Learned estimates of DFT results.

With ML-r2SCAN, we obtain for Cu2MnSn in Fm-3m a free-carrier plasma frequency of 6.4 eV.

Calculations on Ba5Au2Sn in I4/mcm with ML-r2SCAN yield a free-carrier plasma frequency of 1.6 eV.

Calculations on FePtAu2 in I4/mmm with ML-r2SCAN yield a free-carrier plasma frequency of 5.9 eV.

With ML-r2SCAN, we obtain for Ta14NbV in Cmmm a free-carrier plasma frequency of 5.3 eV.

Calculations on La3LiPt8 in R3m with ML-r2SCAN yield a free-carrier plasma frequency of 3.4 eV.

With ML-r2SCAN, we obtain for CrMg6Ag in P4/mmm a free-carrier plasma frequency of 5.1 eV.

With ML-r2SCAN, we obtain for RuNiPt2 in P4/mmm a free-carrier plasma frequency of 6.2 eV.

Calculations on Al15V4Ga6B3Ru12 in P4/mmm with ML-r2SCAN yield a free-carrier plasma frequency of 2.2 eV.